compound & space group & system & method & remark & result \\
\hline
P4/mmm MnIr(101) on P63/mcm Ti5Si3(0001) & - & - & ML-r2SCAN+rVV10 & this method failed a lab check & work of separation (WoS) 4.4 J m-2 \\
interface between SbZr and HfO2 & - & - & ML-DFT-r2SCAN & a learned potential made the glass; this method failed a lab check & EWF 3.7 eV \\
rutile-type CoO2 & - & - & ML-DFT-r2SCAN & - & orientation-averaged linear expansion coefficient α(300 K) 5 ×10⁻⁶ K⁻¹ \\
Cr-Pd-Ag compound CrPd4Ag & Pmmm & - & ML-DFT-r2SCAN & - & free-carrier plasma frequency 3.6 eV \\
amorphous Al54Si43Ti3 oxide & - & - & ML-DFT-r2SCAN & a learned potential made the glass & ε(0) 6.2 \\
Gd2Se3O12 & C2/c & - & ML-DFT-r2SCAN & - & direction-averaged phonon thermal conductivity of the isotopically pure crystal at 300 K from the Boltzmann transport equation with r2SCAN 1.2 W/mK \\
Hf5Ti4 & P63/mcm & - & ML-DFT-r2SCAN & - & free-carrier plasma frequency 2.6 eV \\
GeF4 & I-43m & - & ML-r2SCAN+rVV10 & - & modulus of rigidity (G) 5 GPa \\
Y6O & Pnma & - & ML-DFT-r2SCAN & - & modulus of rigidity (G) 30 GPa \\
Ni-Pt-Sn compound NiPt7Sn8 & Pm & - & ML-DFT-r2SCAN & - & E_f -0.5 eV atom⁻¹ \\
AuScSnO5 & P1 & - & ML-DFT-r2SCAN & - & E_f -1.9 eV atom⁻¹ \\
interface between AgAu and ZrO2 & - & - & ML-DFT-r2SCAN & a learned potential made the glass & unrelaxed W_sep 0.6 J m-2 \\
K2MoO6U & P2_13 & - & ML-DFT-r2SCAN & - & B0 91 GPa \\
B3C26N3 & R3m & - & ML-DFT-r2SCAN & - & static εr 8 \\
Na3As(0001) grown on Bi2Se3(0001) & - & - & ML-r2SCAN+rVV10 with HSE06 band edges & - & valence band offset (film relative to the substrate) 1.0 eV \\
YWN3 (yttrium tungsten nitride) & C2/c & vanadium-for-Y substitution & ML-DFT-HSE06 & further charges may be stable & (0/-) level relative to the valence band maximum 2.6 eV \\
KLi3TiS4 & P-43m & - & ML-DFT-r2SCAN & - & hole effective mass mh* 1.9 m₀ \\
La8MgCo6 & P2 & (021) surface & ML-DFT-r2SCAN & - & work function φ 2.6 eV \\
LaSeF(10-10)/cubic GaN(100) & - & - & ML-r2SCAN+rVV10 & this method failed a lab check & work of separation (WoS) 1.7 J m-2 \\
In0.125Al0.5Ga0.375As/In0.8125Al0.1875As0.25P0.75 heterostructure on a (110) Si0.5Ge0.5 substrate & - & - & ML-HSE06 + SOC & this method failed a lab check & valence band offset (first layer relative to the second layer) 0.0 eV \\
Sr2Y2O5 & P21/m & - & ML-DFT-HSE06 & - & estimated bandgap energy 4.7 eV \\
Rb2NaIrO6 (rubidium sodium iridium oxide) & Fm-3m & - & ML-DFT-HSE06 & - & estimated bandgap energy 1.3 eV \\
CsSn4S8 & R-3m & - & ML-r2SCAN+rVV10 & - & modulus of rigidity (G) 11 GPa \\
Ir(001)/matlockite-type LaOBr(001) stack & - & - & ML-r2SCAN+rVV10 & this method failed a lab check & interfacial cleavage energy 0.7 J m-2 \\
Cr-Au-Al compound CrAu14Al & Amm2 & - & ML-DFT-r2SCAN & - & E_f -0.1 eV atom⁻¹ \\
amorphous Sn43In24Zn21Al12 oxide & - & - & ML-r2SCAN+rVV10 & a learned potential made the glass & elastic modulus 120 GPa \\
La2Pt2O7 (lanthanum platinum oxide) & Fd-3m & O diffusing interstitially, path: the easiest & ML-r2SCAN+U on a learned potential's paths & - & migration energy ΔEm 1.4 eV \\
chalcopyrite SnZnSb2 & - & - & ML-r2SCAN+rVV10 & - & CBM effective mass 0.05 m₀ \\
YIn2GaO6 (yttrium indium gallium oxide) & Cc & - & ML-DFT-HSE06 & - & ε∞ 3.9 \\
Pu5ScTe4 (plutonium scandium telluride) & I4/m & (0 0 1) surface plane & ML-RPBE & - & energy of hydrogen adsorption with the revised Perdew–Burke–Ernzerhof (RPBE) functional -0.4 eV \\
Ca(111) on La2O3(0001) (A-type sesquioxide structure) & - & - & ML-r2SCAN+rVV10 with HSE06 band edges & - & n-type barrier height 0.8 eV \\
Rb3BeF5 (rubidium beryllium fluoride) & I4/mcm & - & ML-DFT-PBEsol & - & B0 30 GPa \\